# Surrogate-model predictions for possibly hypothetical materials (not first-principles results)

Calculations on LaCuN3 (I4mm) with ML-r2SCAN meta-GGA (remark: without LO-TO splitting) yield an ω_max(Γ) of 1696 cm-1.